Approximate values: calculated results with some random noise added.

At the approximate DFT-r2SCAN level, the energy relative to the main interface site (in place of Ga, in the first atomic layer of GaN) for Sc in place of Al or Ga at the interface of Al0.25Ga0.75N on GaN(0001) (2.85×10¹⁴ per cm²) is about 0.01 eV.
The approximate DFT-HSE06 value of the binding energy (positive if they attract) (Al_Y(0) + N_O(+2) → Al_Y–N_O(+2)) for the Al_Y-N_O associate in cubic Y2O3 is 1.77 eV.
For a system consisting of the Y_Al-V_O associate in α-Al2O3, the approximate DFT-r2SCAN lowest energy found relative to the nearest pair (charge +2, 4.16 Å apart) is 0.29 eV.
The transition level above valence band (+1/0) obtained with approximate DFT-HSE06 for a Zn_Ga center in monoclinic Ga2O3 is about 0.92 eV.
The approximate DFT-r2SCAN functional places the segregation energy (from the interior of Si) for In incorporated on Ge or Si sites at the boundary between the Ge layer and the underlying Si(001) (incorporated dose: 0.84x10^14 at/cm2) at about -0.47 eV.
Using approximate DFT-HSE06, we find that the migration barrier (in all three dimensions) for Co_i migration in zinc-blende BN (F-43m, q = +1, unpaired electrons: 2) is 1.37 eV.
If you need the migration barrier (within the (0 0 1) plane) for Sb migration by the interstitial mechanism in TiO2 (P42/mnm, rutile, charge +5) (remark: r2SCAN's barrier changed by -0.58 eV from the smaller supercell to the larger, so it may not be converged in the cell's size), approximate DFT-HSE06 gives about 1.8 eV.
Note on V_As-mediated Se_As diffusion in ordered zinc-blende InGaAs2 (P-4m2, q = +2) (remark: The guest and the vacancy have formal charges of one sign, so they may repel, and be kept together only by the definition): upper bound on the migration barrier (in all three dimensions) with approximate DFT-r2SCAN is 2.57 eV.
With exchange and correlation described by approximate r2SCAN+rVV10 with HSE06 band edges, the electron barrier from the lower sheet into the upper for a vertical WSTe/PdSe2 heterostructure of monolayers is about 0.38 eV.
Our approximate r2SCAN+rVV10 with HSE06 band edges estimate of the electron barrier from the lower sheet into the upper for MgPSe3 on MoSi2N4 is about 0.49 eV.
Based on approximate DFT-HSE06, the segregation energy (from the interior of Al0.25Ga0.75As) for the Mg-on-Al or Mg-on-Ga substitutional defect at the interface of Al0.25Ga0.75As on (001) GaAs (incorporated dose: 1.56x10^14 at/cm2) is estimated at about 0.02 eV.
As for trigonal GeO2(10-11) on cubic Cs2PbCl6(100), the work of separation with approximate r2SCAN+rVV10 comes out at 0.43 J/m².
